A fitted model's guesses for real and hypothetical materials

ML-r2SCAN+U run on Ba2LaFe3O8 (space group P4/mmm), Ba and La on each other's sites, charge: 0 finished: energy to exchange two nearby atoms = 0.79 eV
ML-r2SCAN+rVV10 with HSE06 band edges run on tetragonal WO3 (001) with a CsCl-type SmRh (111) overlayer (remark: this method failed a lab check; 4f levels left out) finished: electron barrier = -0.91 eV
ML-DFT-r2SCAN run on CaZnO2 (space group Pna21) finished: static dielectric constant = 8.8
ML-DFT-r2SCAN run on MoBe (space group Cmcm) finished: bulk modulus = 230 GPa
ML-r2SCAN+rVV10 run on triclinic HfZrO4 (101) [baddeleyite (-101)]/CdSb-type ZnAs (001) (remark: this method failed a lab check) finished: work of separation = 0.89 J/m²
ML-DFT-r2SCAN run on Mn6Sb3Ru3Rh10 (space group Aea2, #41), (1 0 0)-oriented surface finished: work function = 4.49 eV
ML-DFT-HSE06 run on Li2ThP2 (space group P-3m1, #164) finished: estimated band gap = 1.70 eV
ML-DFT-r2SCAN run on EuSi2 contact to Si (100), with Pt segregated at the interface finished: interface energy = 0.61 J/m²